| crystal | functional | remark | reversible work per unit area to separate the interface into two free surfaces [J m⁻²] |
|---|---|---|---|
| Zn(0001) on Ni2Si(210) (Co2Si structure) | ML-r²SCAN+rVV10 | this method failed a lab check | 2.22 |
| Ru (0001)/molybdenum disilicide-type MoSi₂ (001) interface | ML-r²SCAN+rVV10 | this method failed a lab check | 4.87 |
| Pt (001)/rhombohedral MoB2-type MoB₂ (101̄4) interface | ML-r²SCAN+rVV10 | this method failed a lab check | 4.45 |
| RuAl(110) on Ni2Si(100) (Co2Si structure) | ML-r²SCAN+rVV10 | this method failed a lab check | 3.92 |
| Cu(001) on MgB-ended MgB2(10−14) (aluminium diboride structure) | ML-r²SCAN+rVV10 | this method failed a lab check | 2.62 |
| Sn (100)/O-terminated delafossite-type PtCoO₂ (011̄1) interface | ML-r²SCAN+rVV10 | this method failed a lab check | 1.77 |
| In(101) on GeO2(0001) (quartz structure) | ML-r²SCAN+rVV10 | this method failed a lab check | 0.31 |
| Al₃Sc (111)/FeB-type ZrSi (111) interface | ML-r²SCAN+rVV10 | this method failed a lab check | 2.44 |
| Ce(001) on ZrSi2(111) (C49 structure) | ML-r²SCAN+rVV10 | this method failed a lab check | 2.76 |
| Cu (111)/FeB-type TiSi (110) interface | ML-r²SCAN+rVV10 | this method failed a lab check | 2.86 |
| Ir (001)/sinoite-type Si₂N₂O (010) interface | ML-r²SCAN+rVV10 | this method failed a lab check | 2.81 |
| CuAu (101)/B-terminated CuAl2-type W₂B (001) interface | ML-r²SCAN+rVV10 | this method failed a lab check | 2.93 |